Machine-learning estimates, not calculations

ML-predicted HSE06 predicts that the 1NN complex of a single Ga interstitial with the C_Ga substitutional defect in wurtzite GaN (P63mc) has a binding energy (positive if they attract) (Fermi level at the conduction band's bottom) of 4.29 eV.
ML-HSE06 gives the 1NN complex of a single P atom replacing Si with a single Na interstitial in diamond cubic Si a binding energy for P_Si(+1) + Na_i(+1) → P_Si–Na_i(+2) of -0.54 eV.
surrogate HSE06 predicts that a single Ta atom replacing Hf and an interstitial Li atom side by side in monoclinic HfO2 (P21/c) has a binding energy (positive if they attract) (Ta_Hf(-1) + Li_i(0) → Ta_Hf–Li_i(-1)) of 0.42 eV.
surrogate HSE06 predicts that a nearest-neighbor pair of a N atom at an interstitial site and Ga in place of one Si atom in 4H-SiC has a binding energy at E_F = mid-gap of 0.25 eV.
ML-predicted DFT-HSE06 gives a Mo substitutional on Zn paired with an interstitial vanadium atom in ZnO (zinc oxide) a binding energy (positive if they attract) (Fermi level at mid-gap) of -1.27 eV.
ML-HSE06 predicts that I on O's site next to interstitial Cr in β-Ga2O3 has an energy lowering upon pairing, I_O(+2) + Cr_i(+3) → I_O–Cr_i(+5) of -1.43 eV.
ML-predicted HSE06 gives the first-neighbour pair formed by Cd at a site normally held by Zr and the H_i defect in monoclinic ZrO2 a charge-conserving binding energy for Cd_Zr(0) + H_i(+1) → Cd_Zr–H_i(+1) of 0.48 eV.
surrogate HSE06 predicts that an extra, interstitial Be atom beside Sn at a Ga site in InGaZnO4 (P2/m) (an ordered alloy) has a binding energy evaluated at the conduction band's bottom of -0.47 eV.